Rough figures, taken from calculations and perturbed at random.

In this work, the transition level above valence band (0/-1) for the complex formed by substitutional Zn on the Cu site and substitutional Cl on the O site in cuprite dicopper oxide (remark: the host may rearrange around Cl_O–Zn_Cu(-1)) at the approximate HSE06 level is about 1.4 eV.
Based on approximate r2SCAN, the transition level above valence band (+1/0) for an oxygen divacancy in o-hafnium dioxide (#29) is estimated at about 3.49 eV.
The entry for interstitial N next to interstitial N in wurtzite AlN (P63mc) records the approximate PBE0 transition level above valence band (-1/-2) as 3.90 eV.
At the approximate HSE06 level, the transition level above valence band (-1/-2) for the complex formed by a H interstitial and substitutional Ti on the Al site in α-aluminium oxide (#167) is about 7.50 eV.
Checked the approximate PBE0 transition level above valence band (0/-2) for the complex formed by substitutional La on the Zr site and substitutional La on the Zr site in ordered Hf0.5Zr0.5O2 (#7, ordered alloy phase) (remark: La_Zr–La_Zr(0) has rearranged away from the named sites; the host may rearrange around La_Zr–La_Zr(0)) and got about 1.3 eV.
Property: transition level above valence band (+1/0); system: the complex formed by substitutional Mg on the Ti site and substitutional Al on the Ti site in anatase (titania) (remark: the host may rearrange around Al_Ti–Mg_Ti(+1); a lower state of Al_Ti–Mg_Ti(+1) may be missing; the host may rearrange around Al_Ti–Mg_Ti(0)); approximate r2SCAN value: about -0.5 eV.
Checked the approximate PBE0 transition level above valence band (0/-1) for La vacancy in rhombohedral LaAlO3 (R-3c) and got 0.44 eV.
Next is Hf on Zr's site next to a vacancy of Zr in monoclinic ZrO2 (P21/c) (remark: the host may rearrange around Hf_Zr–v_Zr(0); the host may rearrange around Hf_Zr–v_Zr(-1); Hf_Zr–v_Zr can rearrange into a lower defect), where approximate r2SCAN puts the transition level above valence band (0/-1) at 1.28 eV.
